Estimates, from a fitted model

For each compound: ML-estimated thermal conductivity [W/(m K)]; ML-estimated volume per atom [Å³]; ML-estimated Debye characteristic temperature [kelvin]; ML-estimated formation enthalpy [eV/at.]
Bi3RbBrO2F11 is 0.479 16.4 200 -1.89
BaAl2Cd2Si3 is 4.88 22 314 -0.23
Si3Bi2I2O14 is 1.54 14.3 318 -1.74
Zr0.66Ti0.34CoSb is 12.3 18.0 395 -0.74
BiPdSCl2 is 0.93 23 177 -0.69
CrV3Se6 (P6322, No. 182) is 2.04 18.8 294 -0.87
CaFe0.64Ni1.36As2 is 10.3 16.9 273 -0.66
SnPtF6 is 2.77 14.1 238 -2.03
SmNBi is 7.7 23 172 -1.00
LiY0.25Lu0.75F4 is 3.81 11.7 371 -4.03
Ta6.04Nb0.96BiO19 is 2.18 12.5 316 -2.90
Ni2Na3Cl7 is 1.50 22 244 -1.54
RuTi2LaNa3O9 is 1.79 12.0 492 -2.69
BiKSeO is 0.89 24 190 -1.13
LaSbTe2O (P4/nmm, No. 129) is 1.23 27 183 -1.58